Estimates for ideal, clean interfaces

According to ML-estimated r2SCAN+rVV10, cubic ZrRu(111) grown on orthorhombic ZrPtGe(100) has an ideal work of separation (W_sep) of 4.41 J/m². At the ML-estimated r2SCAN+rVV10 level, silver(001)/Ti-terminated titanium tin carbide (0001) (211 MAX type) (remark: this method has passed no lab check, and failed one on pairs that react) shows a separation work of 3.38 J/m². At the ML-estimated r2SCAN+rVV10 level, cubic potassium telluride (111) grown on tetragonal Ba2ZrS4(001) shows an ideal work of separation (W_sep) of 0.36 J/m². According to ML-estimated r2SCAN+rVV10, cubic titanium carbide (100) grown on orthorhombic CaAg(010) has an ideal work of separation (W_sep) of 1.61 J/m². According to ML-estimated r2SCAN+rVV10, tetragonal iron platinum (100) grown on orthorhombic zirconium digermanide (021) has an ideal work of separation (W_sep) of 3.25 J/m². At the ML-estimated r2SCAN+rVV10 level, Pm-3m PrHg(110) on P3121 Te(10-10) (remark: this method failed a lab check: work of separation) shows an ideal work of separation (W_sep) of 1.74 J/m². According to ML-estimated r2SCAN+rVV10, orthorhombic Pd3S(111) grown on cubic MgAu(110) has an ideal work of separation (W_sep) of 2.67 J/m². According to ML-estimated r2SCAN+rVV10, cubic protactinium nitride (100) grown on orthorhombic chromium tetraboride (101) has an ideal work of separation (W_sep) of 2.59 J/m².